Task: estimate the ML-DFT (r2SCAN) result for Zr3Rh2Ga6 (P3m1).
Answer: shear modulus 64 GPa